Estimates, from a fitted model

For each compound: ML-estimated band gap [eV]; ML-estimated Debye θ [kelvin]
Ga2Co0.04Ni0.96O4: 3.69 550
Ca2 O6 Sb1 Y1: 4.17 540
Na0.5GePb1.45Zn0.3S4: 2.16 200
H4 Hg3 O2 Zn1: 2.37 150
Cu1.9Bi0.1O: 2.23 180
MgAl1.8B0.2H8: 5.60 470
Sn0.5Pb0.5Br2: 3.19 120
Ca5Sb4O15: 4.57 560
KErBaSe3: 2.99 210
K0.95Rb1.05AgAs3Se6 (P2_1/c): 1.67 160
Ag1 Cr1 S6 Sb2 (P2/c): 1.08 220
Na4 O12 P3 V2: 2.23 540
Ba1 Mg1 Se2: 3.19 230
Ag4 Hf1 Se4: 1.40 150
Na0.52K0.48AsSe2 (Cc): 1.86 170
Ba3 Cl1 F13 Ni3 Pb1: 4.54 300
As1 B1 Ge1 S4: 2.55 230
SrY0.8Ga0.2LiSe3: 2.79 250
PrGaSi2O7: 6.16 510
Cs2NaScCl5.4F0.6: 5.86 220
Ga1 Nb1 O6 Pb2: 3.20 330
Sn0.2Ge0.8O2: 4.28 660
Hg0.05Zn0.95Se: 2.28 260
Sr1.6Ba0.4In2Se5 (Pbca): 2.22 200
As1 Ga1 Se1 Sn1: 0.74 220
I1 O4 Y2 Yb1: 3.08 310
Ce1 Cu1 Mn1 S3: 1.63 280
Er0.4Lu1.6O3: 5.55 380
Ba2 Ga1 S5 Sb1: 2.58 230
Ga1.9Cu0.1Se2.8: 2.00 240
ErBiW2O4.5S4.5 (Pnma): 1.78 250
MoO0.1Se1.9: 1.48 260